ML-r2SCAN predicts that Ni3Zn in P4/nmm, tetragonal has a Poisson's ratio of 0.307.
ML-r2SCAN gives ScNb5AlCo3Cu3 in P31m an estimated Eg (with SOC) of 0.00 eV.